Values estimated by a neural network (not calculations):

Within ML-r2SCAN, Hf3GeO8 [I-42m] is found to have a static dielectric constant ε0 of 24.

niobium oxide diiodide [C2] was studied in ML-HSE06, where its predicted electronic band gap equals 1.6 eV.